Estimated by a model fitted to DFT

GeO$_2$ [#136], interstitial vanadium diffusion, rutile, charge state +1 by ML-predicted r2SCAN -> migration barrier 0.95 eV
HfO2 [Pca21], F_i defect as a nearest neighbour of the Mg-on-Hf substitution by surrogate HSE06 (remark: shallow levels aren't counted) -> -1/-3 level below the conduction band minimum 4.21 eV
A-La2O3, La vacancy beside Zn on the La site by ML-estimated HSE06 -> binding energy when E_F lies at the conduction band's bottom -0.76 eV
In0.5Ga0.5As, with In and Ga in alternate (001) planes (the real alloy is mostly random), N_As-W_Ga pair by ML-HSE06 -> binding energy in the neutral charge state 0.28 eV
cubic diamond (C), P on C's site next to interstitial F by estimated HSE06 -> binding energy (Fermi level at the conduction band's bottom) 0.48 eV
diamond cubic Si [Fd-3m], As-on-Si substitution in the first coordination shell of an interstitial Cr atom by estimated HSE06 (remark: shallow levels aren't counted) -> transition level above valence band (+2/+1) 0.61 eV
4H-SiC, one Ag atom in place of a host Si atom immediately neighbouring Cl on the C sublattice by ML-HSE06 -> binding energy (attraction positive) for Ag_Si(-3) + Cl_C(+1) → Ag_Si–Cl_C(-2) 3.36 eV
wurtzite AlN, beryllium on the aluminum site beside an Ag_Al substitution by surrogate HSE06 -> binding energy, neutral complex from neutral partners 0.48 eV
MgO [Fm-3m], Cl on interstitial sites with charge +3, rock-salt by estimated r2SCAN -> migration enthalpy 2.47 eV
Sc2O3, S in interstitial configuration carrying total charge +2, bixbyite by ML-predicted HSE06 -> energy barrier for diffusion (excluding formation) 1.67 eV
BN, mobile interstitial Bi [+1], hexagonal by estimated r2SCAN -> long-range migration barrier 0.19 eV
tetragonal SrTiO3, Sn on the Ti sublattice in the first coordination shell of the O vacancy by ML-estimated HSE06 -> neutral complex dissociation energy -0.05 eV
β-Si3N4 [P63/m], substitutional Mn on the Si site adjacent to an extra Li atom between lattice sites by ML-predicted HSE06 (remark: shallow levels aren't counted) -> -1/-2 transition level relative to the CBM (downward) 0.15 eV
wurtzite GaN, Mn-on-Ga substitution immediately neighbouring an interstitial Na atom by surrogate HSE06 -> charge-neutral pair binding energy 2.27 eV
GaAs [F-43m], Cl migration by the vacancy mechanism, zinc-blende, on As's site, paired with a vacancy of As, charge +1 by ML-r2SCAN -> energy barrier for diffusion (excluding formation) 2.59 eV
YOF [R-3m], interstitial Zr diffusion, rhombohedral, charge +4 by ML-predicted r2SCAN -> energy barrier for diffusion (excluding formation) 2.14 eV